ZnSiWO6 (C2) by ML-r2SCAN -> shear modulus 56 GPa
TlY2F8 (C2/m) by ML-r2SCAN -> estimated band gap 1.45 eV
SrSb2F12 (C2), Sr migration by the interstitial mechanism, charge: 2, path: the easiest by ML-HSE06 on a learned potential's paths -> migration barrier 1.47 eV
Gd2Lu2Se3S3 (C2/c), carriers: electrons by ML-HSE06 with spin-orbit coupling where it matters -> mean electron effective mass 0.69 m_e
stack of two Mg2Al2S5 monolayers by ML-r²SCAN+rVV10 (remark: this method failed a lab check) -> work of separation 0.246 J/m²
Si4B6Se3S2 (C2/m) by ML-HSE06 -> estimated band gap 1.47 eV
AuOF (R-3), Nd at the Au position by ML-r²SCAN with HSE06 band edges (remark: further charges may be stable; 4f levels left out) -> transition level above valence band (+1/0) 0.66 eV
Al0.3125Ga0.6875As0.875P0.125/AlAs heterojunction (substrate: GaAs(001)) by ML-HSE06+SOC (remark: this method failed a lab check) -> hole barrier from the first layer into the second 0.37 eV